Task: estimate the ML-r2SCAN+rVV10 result for glassy (SiO2)0.802(Nb2O5)0.198 (remark: a learned potential made the glass).
Answer: density 2.86 g/cm³

Task: estimate the ML-r2SCAN+rVV10 result for 2L-TaNiTe3 (remark: this method failed a lab check).
Answer: work of separation 0.351 J/m²